Rough figures, taken from calculations and perturbed at random.

Approximate r2SCAN+rVV10 interface separation energy for Fd-3m MgCu2(111) on R-3m Ba3V2O8(0001) (remark: this method failed a lab check: work of separation): about 1.40 J/m².
Applied to monoclinic lanthanum disilicate (011) on an orthorhombic AlGaN2(100) [wurtzite (11-20)] substrate, approximate r2SCAN+rVV10 gives the interface separation energy as 1.86 J/m².
For reference, the approximate r2SCAN+rVV10 interface separation energy for tetragonal silver hexafluorotantalate (001) on a monoclinic tantalum oxynitride (100) substrate is about 1.56 J/m².
Approximate r2SCAN+rVV10 | hexagonal YCu5(10-10) on a scheelite calcium tungstate (101) substrate (remark: this method failed a lab check: work of separation) | interface separation energy | 1.07 J/m²
With approximate r2SCAN+rVV10, the interface separation energy for monoclinic niobium diarsenide (10-1) on a hexagonal LaGa2(10-12) substrate is 2.60 J/m².
The approximate r2SCAN+rVV10 value of the interface separation energy for bcc tantalum(100) on a cubic titanium carbide (100) substrate is about 3.38 J/m².
Approximate r2SCAN+rVV10 puts the interface separation energy for monoclinic hexaindium heptasulfide (001) on an orthorhombic magnesium tetraboride (100) substrate at 0.31 J/m².
As for Pmmn Ag3Sn(100) on Fddd TiGe2(111), the interface separation energy with approximate r2SCAN+rVV10 comes out at 0.99 J/m².
The interface separation energy obtained with approximate r2SCAN+rVV10 for Im-3m Nb(110) on P63/mmc BaAgP(11-20) (remark: this method failed a lab check: work of separation) is 1.61 J/m².
For Fm-3m ThGe(100) on Pnnm In4Te3(010) (remark: this method failed a lab check: work of separation), the interface separation energy expected from approximate r2SCAN+rVV10 is about 1.02 J/m².
The approximate r2SCAN+rVV10 result for the interface separation energy of rhombohedral calcium carbonate (10-14) on a scheelite calcium tungstate (001) substrate is about 0.7 J/m².
Approximate r2SCAN+rVV10 | β-Mo2N(001) on an orthorhombic nickel monosilicide (111) substrate | interface separation energy | 3.3 J/m²
The short answer is that the approximate r2SCAN+rVV10 interface separation energy for B20 PdGa(110) on a tetragonal silver indium selenide (110) substrate (remark: this method failed a lab check: work of separation) is about 1.8 J/m².
If you need the interface separation energy for orthorhombic barium titanate (010) on a tetragonal RuIn3(101) substrate, approximate r2SCAN+rVV10 gives about 0.85 J/m².
Estimated work of interfacial separation per unit area for a copper(111)/magnesium orthosilicate (100) stack (remark: this method failed a lab check: a work of adhesion's change between two substrates) (approximate r2SCAN+rVV10): 1.1 J/m².
